crystal & symmetry & system & functional & remark & result \\
\hline
amorphous 79.1ZnO·9.9In2O3·11SiO2 & - & - & ML-r2SCAN+rVV10 & a learned potential made the glass & modulus of elasticity 93 GPa \\
Fe3Al–a-HfSiO4 interface & - & - & ML-DFT-r2SCAN & a learned potential made the glass & work of adhesion Wad for rigid separation 1.37 J/m2 \\
B-type lutetium pyrosilicate & - & - & ML-DFT-r2SCAN & - & hole eff. mass 11.9 m0 \\
MgNb2Ir2 & P4/mbm & - & ML-DFT-r2SCAN & - & formation energy from the elements -0.48 eV per atom \\
Li2AlSbTe2Se2 & Pm & - & ML-r2SCAN+rVV10 & - & formation energy from the elements -0.80 eV per atom \\
Ba2CaAl2P4 & C2/m & La atom occupying a Ba lattice site & ML-DD-RSH-CAM & further charges may be stable & ε(+/0) − Ev 1.04 eV \\
AlGaAs2(001) [zincblende (100)] covered by SnO(001) & - & - & ML-r2SCAN+rVV10 with HSE06 band edges & - & valence band offset of SnO with respect to AlGaAs2 0.04 eV \\
YZrGe2 & Pmn21 & (120) surface & an ML model of the study of adsorption in HSE06+D4 (starting from r2SCAN's structures) & - & O* adsorption energy ΔE_ads (hybrid DFT, HSE06+D4) -1.60 eV \\
CoSi2(111)/AlF3(0001), fit 2 & - & - & ML-r2SCAN+rVV10 with HSE06 band edges & this method failed a lab check & ΦBn 3.56 eV \\
orthorhombic perovskite BaTiO3(100) on top of MgTa2O6(100) & - & - & ML-r2SCAN+rVV10 & this method failed a lab check & separation work 1.33 J/m2 \\
MgCaTeSe & Cc & - & ML-r2SCAN+rVV10 & - & formation energy from the elements -1.59 eV per atom \\
amorphous Zn44W28Ge19Ga9 oxide & - & - & ML-DFT-r2SCAN & a learned potential made the glass & dielectric constant κ (static) 10.7 \\